{"formula": "tantalum arsenide (103) on a lanthanum zirconate (110) substrate", "xc": "ML-r2SCAN+rVV10", "dipole-induced potential shift at the interface [eV]": 1.67}
{"formula": "Ba4Sb2O (001) on a tin dioxide (100) substrate", "xc": "ML-r2SCAN+rVV10", "dipole-induced potential shift at the interface [eV]": -2.34}
{"formula": "V8N (100) on a barium stannate (100) substrate", "xc": "ML-r2SCAN+rVV10", "dipole-induced potential shift at the interface [eV]": 1.45}
{"formula": "BaAu2P4 (001) on a silica (001) (P43212) substrate", "xc": "ML-r2SCAN+rVV10", "dipole-induced potential shift at the interface [eV]": -1.90}
{"formula": "calcium peroxide (001) on an indium antimonide (110) substrate", "xc": "ML-r2SCAN+rVV10", "dipole-induced potential shift at the interface [eV]": 0.01}
{"formula": "Fm-3m LiI(100) on I4/mmm Sr3Ti2O7(001)", "xc": "ML-r2SCAN+rVV10", "dipole-induced potential shift at the interface [eV]": 2.13}
{"formula": "beryllium telluride (110) on an antimony telluride (0001) substrate", "xc": "ML-r2SCAN+rVV10", "dipole-induced potential shift at the interface [eV]": -0.04}
{"formula": "Fm-3m PbSe(100) on P-31m SrSb2O6(10-12)", "xc": "ML-r2SCAN+rVV10", "dipole-induced potential shift at the interface [eV]": -0.54}